Surrogate-model predictions

{"compound": "cubic calcium fluoride", "system": "defect pair of a fluorine-site vacancy and the manganese interstitial", "method": "ML-HSE", "remark": "shallow levels aren't counted", "transition level (5+/4+) above E_v [eV]": 0.88}
{"compound": "monoclinic HfO2", "space_group": "P21/c", "system": "Mg on Hf's site next to interstitial Mn", "method": "estimated HSE", "remark": "shallow levels aren't counted", "double acceptor level (-/2-) above E_v [eV]": 4.13}
{"compound": "monoclinic gallia", "system": "defect pair of iron incorporated on the gallium sublattice and tungsten incorporated on the gallium sublattice", "method": "ML-estimated HSE", "E_bind (energy released on pairing) for (Fe_Ga–W_Ga)⁰ formed from Fe_Ga⁰ + W_Ga⁰ [eV]": 0.25}
{"compound": "4H-silicon carbide", "system": "defect pair of beryllium incorporated on the carbon sublattice and titanium incorporated on the silicon sublattice", "method": "surrogate HSE", "remark": "shallow levels aren't counted", "donor level (+/0) above E_v [eV]": 0.38}
{"compound": "ZrSiO4", "space_group": "I41/amd", "system": "Zn migration by the interstitial mechanism, zircon-type, charge +2", "method": "ML-r²SCAN", "migration barrier [eV]": 0.06}
{"compound": "α-quartz GeO2", "space_group": "P3121", "system": "Ti on Ge's site next to interstitial H", "method": "ML-HSE", "E_bind (energy released on pairing) for E_F at midgap [eV]": 0.15}
{"compound": "indium(III) phosphide (InP)", "system": "defect pair of beryllium incorporated on the indium sublattice and sulfur incorporated on the phosphorus sublattice", "method": "estimated HSE", "E_bind (energy released on pairing) for neutral pair from neutral constituents [eV]": 1.78}
{"compound": "IGZO (InGaZnO₄)", "space_group": "#10", "system": "defect pair of antimony incorporated on the gallium sublattice and a zinc-site vacancy, an ordered alloy", "method": "surrogate HSE", "E_bind (energy released on pairing) for neutral pair from neutral constituents [eV]": 5.32}